formula & symmetry & method & bulk resistivity times mean free path along the axis where the product is largest [×10⁻¹⁶ Ω m²] \\
\hline
Sn₄Co₂Sc & I4/mmm, tetragonal & ML-r²SCAN & 24.8 \\